Rough figures, taken from calculations and perturbed at random.

Applied to vacancy-assisted diffusion of substitutional zirconium on yttrium sites in YOF (R-3m, rhombohedral, q = -2) (remark: In r2SCAN the search met a form with two or more host atoms on other elements' sites, 3.0 eV under the path's top), approximate HSE06 hybrid DFT gives the maximum saddle-point energy of jumps in which the solute moves as about 3.3 eV.
If approximate HSE06 hybrid DFT is used for vacancy-assisted diffusion of substitutional germanium on scandium sites in Sc2O3 (Ia-3, bixbyite, q = -2), the resulting maximum saddle-point energy of jumps in which the solute moves is about 2.18 eV.
The maximum saddle-point energy of jumps in which the solute moves that approximate HSE06 hybrid DFT assigns to vacancy-assisted diffusion of substitutional magnesium on lanthanum sites in La2O3 (P-3m1, hexagonal, q = -4) (remark: The guest and the vacancy have formal charges of one sign, so they may repel, and be kept together only by the definition) is about 1.2 eV.
Modelling Se migration by the vacancy mechanism in AlAs (F-43m, zinc-blende, on As's site, paired with a vacancy of As, charge -2) with approximate r2SCAN meta-GGA, one finds that the maximum saddle-point energy of jumps in which the solute moves is 2.37 eV.
Within the approximate r2SCAN meta-GGA approximation, the maximum saddle-point energy of jumps in which the solute moves for Si migration by the vacancy mechanism in Al (Fm-3m, fcc, on Al's site, paired with a vacancy of Al) takes the value about 0.59 eV.
In the approximate r2SCAN meta-GGA description of vacancy-assisted diffusion of substitutional aluminum on silicon sites in SiC (P6_3mc, 4H, q = -2, unpaired electrons: 3) (remark: The lowest form has the vacancy as far from the guest as the definition allows, so they may repel, and be kept together only by the definition; If the spin changes on the way, to 1 unpaired electrons, the barrier in r2SCAN could be as low as 3.64 eV), the maximum saddle-point energy of jumps in which the solute moves is about 2.92 eV.
System: vacancy-assisted diffusion of substitutional nitrogen on oxygen sites in La2O3 (P-3m1, hexagonal, q = -1) (remark: At the highest saddle the closed shell isn't the lowest electronic state); functional: approximate r2SCAN meta-GGA; maximum saddle-point energy of jumps in which the solute moves: 1.6 eV.
In this work, the maximum saddle-point energy of jumps in which the solute moves for vacancy-assisted diffusion of substitutional sulfur on oxygen sites in TiO2 (P4_2/mnm, rutile, q = +2) at the approximate HSE06 hybrid DFT level is about 0.48 eV.
Evaluating the maximum saddle-point energy of jumps in which the solute moves for Cl migration by the vacancy mechanism in SnO2 (P42/mnm, rutile, on O's site, paired with a vacancy of O, charge +3) with approximate r2SCAN meta-GGA gives about 1.29 eV.
Applied to vacancy-assisted diffusion of substitutional germanium on gallium sites in GaAs (F-43m, zinc-blende, q = -2), approximate HSE06 hybrid DFT gives the maximum saddle-point energy of jumps in which the solute moves as about 2.35 eV.
Here the maximum saddle-point energy of jumps in which the solute moves for vacancy-assisted diffusion of substitutional scandium on hafnium sites in HfO2 (P2_1/c, monoclinic, q = -5) (remark: The guest and the vacancy have formal charges of one sign, so they may repel, and be kept together only by the definition) is given by approximate HSE06 hybrid DFT as 2.14 eV.
Turning to vacancy-assisted diffusion of substitutional zinc on gold sites in Au (Fm-3m, fcc), the approximate r2SCAN meta-GGA maximum saddle-point energy of jumps in which the solute moves amounts to about 0.40 eV.
The approximate HSE06 hybrid DFT result for the maximum saddle-point energy of jumps in which the solute moves of vacancy-assisted diffusion of substitutional zinc on scandium sites in Sc2O3 (Ia-3, bixbyite, q = -4) (remark: The guest and the vacancy have formal charges of one sign, so they may repel, and be kept together only by the definition) is 1.9 eV.
Going by approximate HSE06 hybrid DFT, the maximum saddle-point energy of jumps in which the solute moves for vacancy-assisted diffusion of substitutional iron on gallium sites in GaN (P6_3mc, wurtzite, q = -3, unpaired electrons: 5) should be about 1.4 eV.
